Surrogate-model predictions

[ML-r2SCAN+rVV10] monoclinic tantalum diarsenide (10-1)/tantalum nitride (10-10) [P-62m] stack: work of separation = 2.34 J/m²
[ML-r2SCAN+rVV10] bcc sodium(111)/tantalum nitride (11-20) [P-6m2] stack: work of separation = 1.62 J/m²